Surrogate-model predictions

| formula | space group | case | method | remark | result |
|---|---|---|---|---|---|
| zinc-blende ZnS | - | diffusing Pt interstitials in charge state 0 | ML-predicted r2SCAN | - | energy barrier for diffusion (excluding formation) 0.86 eV |
| diamond-cubic Ge | Fd-3m | nearest-neighbor pair of substitutional Sn on the Ge sublattice and Ag on the Ge site | ML-estimated HSE06 | - | binding energy (positive if they attract) (Fermi level at the conduction band's bottom) 0.01 eV |
| rutile GeO2 | P42/mnm | first-neighbour pair formed by an interstitial Na atom and a single Sb atom replacing Ge | estimated HSE06 | - | binding energy (positive if they attract) (Sb_Ge(+1) + Na_i(+1) → Sb_Ge–Na_i(+2)) -0.36 eV |
| cassiterite (SnO2) | - | Be_Sn-C_O complex | estimated HSE06 | shallow levels aren't counted | E_C − ε(+5/+4) 2.61 eV |
| cubic BN | - | W on B's site next to Zn on B's site | ML-predicted HSE06 | - | charge-conserving binding energy for W_B(+1) + Zn_B(-1) → W_B–Zn_B(0) 0.99 eV |
| monoclinic ZrO2 | - | iron at a zirconium site beside carbon in place of one oxygen atom | ML-HSE06 | shallow levels aren't counted | 0/-3 charge-state transition energy above the VBM 3.67 eV |
| HfO2 | Pca21 | complex of a Lu_Hf substitution and tantalum on the hafnium site | estimated HSE06 | - | binding energy (positive if they attract) (Lu_Hf(-1) + Ta_Hf(-1) → Lu_Hf–Ta_Hf(-2)) -0.09 eV |
| β-Ga2O3 | - | Ca atom occupying a Ga site next to the Ga vacancy | ML-predicted HSE06 | - | pair binding energy at total charge -1 0.73 eV |